Estimates for ideal, clean interfaces

RbTmS2(10-11) on top of BaAgSb(10-12) by estimated r2SCAN+rVV10 => work of separation 0.7 J/m²
Fm-3m Cu(111) on Fm-3m GeTe(111) by estimated r2SCAN+rVV10 (remark: this method failed a lab check: work of separation) => work of separation 1.1 J/m²
Pt3Si(11-1) on top of ZnF2(101) by estimated r2SCAN+rVV10 (remark: this method failed a lab check: work of separation) => work of separation 1 J/m²
ThN(111) on top of Ni2In3(0001) by estimated r2SCAN+rVV10 => work of separation 2.7 J/m²